Machine-learning estimates, not calculations

* zinc-blende ZnSe, C in interstitial configuration, q = +2: ML-predicted r2SCAN long-range migration barrier 0.88 eV
* Ge, Si_int in charge state -2, diamond-cubic: ML-estimated r2SCAN migration enthalpy 0.66 eV
* GaSb (space group F-43m), 0 state of Zr_i, zinc-blende: surrogate r2SCAN migration barrier 1.47 eV
* CoSi2 (space group Fm-3m), Y_Si–V_Si pair, fluorite-type: ML-predicted r2SCAN migration energy 2.29 eV
* rhombohedral YOF, interstitial Br [-1]: ML-predicted r2SCAN activation energy for migration 1.24 eV
* W, vacancy-mediated P_W (V_W partner), bcc: ML-estimated r2SCAN migration enthalpy 1.87 eV
* TiO2, Br(i)(+3), anatase: ML-predicted r2SCAN migration enthalpy 1.33 eV
* 3C-SiC, vacancy-assisted S on Si sites (with V_Si), q = +2: ML-predicted HSE06 kinetic barrier to long-range diffusion 6.64 eV
* GaP, 0 state of diffusing S interstitials, zinc-blende: ML-r2SCAN migration barrier 1.01 eV
* InP (space group F-43m), Ti(i) carrying total charge 0, zinc-blende: surrogate HSE06 migration barrier 1.18 eV
* HfZrO4, interstitially diffusing Cr [+3], ordered ferroelectric: surrogate HSE06 long-range migration barrier 2.66 eV
* fcc Ni, H_Ni–V_Ni pair: estimated r2SCAN migration energy 0.82 eV